HgK₄F₆ in R3̄c by ML-r2SCAN shifted to the HSE06 gap → birefringence Δn at long wavelengths 0.0057
C₁₃H₁₈N₂O₅ in P2₁ by ML-r2SCAN+rVV10 shifted to the HSE06 gap → birefringence Δn at long wavelengths 0.148